Surrogate-model predictions

compound & symmetry & system & theory & remark & result \\
\hline
4H-SiC & P63mc & Pt on Si's site next to vanadium (V, which isn't a vacancy) on Si's site & surrogate HSE & shallow levels aren't counted & (+/0) donor level above the valence band 0.84 eV \\
polar orthorhombic hafnium oxide & Pca21 & migration of the Se interstitial, 2+ charge state & estimated r²SCAN & - & migration barrier 1.47 eV \\
theta-alumina & - & complex of substitutional Re on the Al site and substitutional Mo on the Al site (Re_Al–Mo_Al) & ML-predicted HSE & shallow levels aren't counted & (4+/3+) transition level above the valence band 1.06 eV \\
monoclinic zirconia & P21/c & complex of a Zr monovacancy and substitutional Ca on the Zr site (V_Zr–Ca_Zr) & ML-estimated HSE & - & binding energy Eb (Fermi level in the middle of the gap, isolated defects minus complex) -0.92 eV \\